Machine-learning estimates, not calculations

When tetragonal Sr4P2O(101) covered by monoclinic MoO2(100) is calculated with ML-r²SCAN+rVV10 (remark: this method failed a lab check: work of separation), the work of separation is 1.45 J/m².

We ran ML-r²SCAN+rVV10 on monoclinic Ga2O3(100) covered by orthorhombic ZrSi(010) (remark: this method failed a lab check: work of separation) and found that its work of separation is 0.47 J/m².

When orthorhombic Sr3Sn2O7(100) covered by tetragonal CuBSe2(110) is calculated with ML-r²SCAN+rVV10, the work of separation is 0.37 J/m².

When fcc Pt(110) covered by cubic ZrRh3(100) is calculated with ML-r²SCAN+rVV10, the work of separation is 5.01 J/m².

When P6/mmm NbB2(10-11) on P63/mmc Tc(10-10) is calculated with ML-r²SCAN+rVV10, the work of separation is 4.77 J/m².

When cubic Cu3TaSe4(100) covered by orthorhombic SrNbO3(010) is calculated with ML-r²SCAN+rVV10 (remark: this method failed a lab check: work of separation), the work of separation is 1.51 J/m².

When bcc W(110) covered by cubic YPt3(110) is calculated with ML-r²SCAN+rVV10, the work of separation is 5.13 J/m².

When cubic Li2S(110) covered by CsCl-type YbPd(110) is calculated with ML-r²SCAN+rVV10 (remark: this method failed a lab check: work of separation), the work of separation is 0.92 J/m².

When P-62m TaN(10-10) on Pca21 ZrO2(110) is calculated with ML-r²SCAN+rVV10 (remark: this method failed a lab check: work of separation), the work of separation is 3.49 J/m².

We ran ML-r²SCAN+rVV10 on AlB2-type ThNi2(10-11) covered by tetragonal WSi2(001) and found that its work of separation is 3.51 J/m².

When hexagonal PtSn(10-10) covered by tetragonal Mo2B(001) is calculated with ML-r²SCAN+rVV10, the work of separation is 2.97 J/m².

We ran ML-r²SCAN+rVV10 on TiO2(101) (P42/mnm) covered by CsCl-type ThTe(111) (remark: this method failed a lab check: work of separation) and found that its work of separation is 2.81 J/m².

We ran ML-r²SCAN+rVV10 on P4/mmm BaNb7O9(001) on R-3m LiPb(11-20) and found that its work of separation is 1.03 J/m².

We ran ML-r²SCAN+rVV10 on P6/mmm TaB2(10-12) on Fm-3m Al(100) and found that its work of separation is 3.01 J/m².

When Nb(110) deposited on B-type pentoxide-structured Ta2O5(100) is calculated with ML-r²SCAN+rVV10 (remark: this method failed a lab check: a work of adhesion's change between two substrates), the work of separation is 2.15 J/m².

When Cmcm Fe3Al2Si4(001) on R-3m GaGeTe(0001) is calculated with ML-r²SCAN+rVV10 (remark: this method failed a lab check: work of separation), the work of separation is 0.89 J/m².

We ran ML-r²SCAN+rVV10 on Fm-3m InTe(100) on Fd-3m YRh2(100) and found that its work of separation is 2.28 J/m².

We ran ML-r²SCAN+rVV10 on tetragonal Li2CN2(100) covered by TiSi2(001) (Cmcm) (remark: this method failed a lab check: work of separation) and found that its work of separation is 0.44 J/m².

We ran ML-r²SCAN+rVV10 on cubic LaH2(111) covered by monoclinic NbSe3(10-1) and found that its work of separation is 1.56 J/m².

We ran ML-r²SCAN+rVV10 on cubic KMgF3(100) covered by orthorhombic Ir3Si4(100) (remark: this method failed a lab check: work of separation) and found that its work of separation is 0.48 J/m².

When hexagonal Hf(0001) covered by orthorhombic AuSn4(110) is calculated with ML-r²SCAN+rVV10, the work of separation is 2.99 J/m².

We ran ML-r²SCAN+rVV10 on R-3m Sr2NI(10-14) on P63/mmc CaIn2P2(10-12) and found that its work of separation is 1.21 J/m².

When P4/mmm TaRu(110) on Fm-3m NbN(100) is calculated with ML-r²SCAN+rVV10, the work of separation is 3.42 J/m².

When antifluorite Na2O(111) covered by rhombohedral PtTe(0001) is calculated with ML-r²SCAN+rVV10 (remark: this method failed a lab check: work of separation), the work of separation is 0.55 J/m².

When tetragonal InGaP2(112) [zincblende (110)] covered by hexagonal TiSe(10-10) is calculated with ML-r²SCAN+rVV10 (remark: this method failed a lab check: work of separation), the work of separation is 0.54 J/m².

When cubic CdTe(111)A covered by kagome CoSn(0001) is calculated with ML-r²SCAN+rVV10 (remark: this method failed a lab check: work of separation), the work of separation is 1.52 J/m².

We ran ML-r²SCAN+rVV10 on P213 CoSi(111) on Fd-3m ZrW2(111) and found that its work of separation is 4.97 J/m².

We ran ML-r²SCAN+rVV10 on rhombohedral Al2O3(01-12) covered by trigonal Ac2O3(01-11) and found that its work of separation is 1.57 J/m².

When hexagonal LiO(0001) covered by orthorhombic PbO(100) is calculated with ML-r²SCAN+rVV10, the work of separation is 0.47 J/m².

When cubic NaBr(110) covered by cubic SrO(100) is calculated with ML-r²SCAN+rVV10, the work of separation is 0.37 J/m².

When orthorhombic Pt2Ge3(100) covered by cubic CoAl(111) is calculated with ML-r²SCAN+rVV10, the work of separation is 4.23 J/m².

We ran ML-r²SCAN+rVV10 on orthorhombic YGe(001) covered by cubic BaNbO3(110) and found that its work of separation is 1.55 J/m².